Estimates for ideal, clean interfaces

When hexagonal TiB₂(0001) grown on tetragonal Mo₂N(001) is calculated with surrogate r²SCAN+rVV10, the work of separation per unit area is 4.97 J m-2.
When Pnma SrNbO3(010) on Fm-3m Pd(100) is calculated with surrogate r²SCAN+rVV10, the work of separation per unit area is 3.25 J m-2.